formula	space group	case	functional	remark	result
GaMoW₂	P4/nmm	-	ML-HSE06	-	predicted band gap 0.00 eV
CuNiO₄Zn₂	Cc	Oᵢ center, growth conditions most conducive to defect formation	ML-r2SCAN with HSE06 band edges	further charges may be stable	formation energy with Fermi level in mid gap 2.23 eV
FO₇Ta₃	Cmmm	-	ML-HSE06	-	predicted band gap 3.67 eV
AgGeNbO₅	P1̄	at T = 300 K	ML-r²SCAN	-	isotopically pure lattice thermal conductivity 1.82 W/(m K)
C₁₀H₈I₂N₂Pd	C2/c	-	ML-r2SCAN+rVV10	-	hole mass 4.9 m_e
amorphous ZrTaLaOx (Zr:Ta:La = 49:35:16)	-	-	ML-r2SCAN+rVV10	a learned potential made the glass	density 6.62 g/cm³
Ca₅Ga₂	Cccm	neutral Vac(Ca) center, Ca-rich chemical potentials	ML-r²SCAN	-	formation energy 1.25 eV
Ba₃N₂O₁₂Si₆	P3̄	(0001)-oriented surface, from the bulk band edges	ML-HSE06	-	ionization energy 5.10 eV
In₆MoN₂O₁₉Sn₃	Ibam	-	ML-r2SCAN+rVV10	-	predicted band gap 0.89 eV
Gd₅Si₃/AlGaN₂(101̄0) Schottky junction	-	-	ML-r2SCAN with HSE06 band edges	this method failed a lab check; 4f levels left out	electron barrier 1.60 eV
RuAuSb4C6O6F26	P1	-	ML-r2SCAN+rVV10	-	shear modulus 5.5 GPa
HfRh/BeTe(001) Schottky junction	-	-	ML-r²SCAN	-	interface energy 0.56 J/m²